Estimates for ideal, clean interfaces

Im-3m Fe(111) with a P63/mmc AlTi4N3(0001) overlayer by ML-r²SCAN+rVV10 → work of separation W_sep 4.49 J/m2
I41md NbAs(001) with a Fm-3m ZrC(100) overlayer by ML-r²SCAN+rVV10 → work of separation W_sep 5.3 J/m2
film of Ti(0001) on YSi(010) by ML-r²SCAN+rVV10 (remark: this method has passed no lab check, and failed one on pairs that react) → work of separation W_sep 2.46 J/m2
F-43m ScNiBi(110) with a Fddd TiGe2(010) overlayer by ML-r²SCAN+rVV10 (remark: this method failed a lab check: work of separation) → work of separation W_sep 2.03 J/m2